Estimates, from a fitted model

For each compound: ML-estimated band gap [electron-volts]; ML-estimated bulk modulus [GPa]; ML-estimated highest phonon frequency [cm-1]; ML-estimated thermal conductivity λ [W/mK]; ML-estimated shear modulus μ [gigapascals]
GeK2Sb4Zn3, 0.38 33.5 219 1.44 13.1
La1.4Tm0.6O3, 5.12 128 586 3.46 52
CoI2.97F0.03, 1.83 13.4 239 0.97 7.6
Ce2CrO7Sb, 2.34 163 751 3.13 76
B5O11YZn2, 6.24 180 1228 5.3 86
LiScSe2, 2.17 47.6 321 2.61 30.9
Cd0.75In1.8Ga0.3Ag0.2Te4, 0.98 29.1 206 0.87 14.5
ZnAs1.2P0.8, 1.37 57 396 3.86 34.4
RhVMoO7, 1.84 66 980 3.29 27.8
Cs2LiYI8Cl2, 2.46 10.6 266 0.324 5.3
Rb2PdS0.05Br2O1.95, 1.72 16.8 765 1.24 8.0
GaP0.73Sb0.27, 1.74 78 364 14.7 47.5
CsHoS3Zn, 3.31 32.2 343 1.25 19.8
Gd2Rb2S10Ti3, 1.19 37.6 430 0.76 21.0
BiP2.55As0.45Pb3O12, 3.66 64 1091 1.09 30.5
CuLaAgSe3, 1.31 53 204 0.59 21.7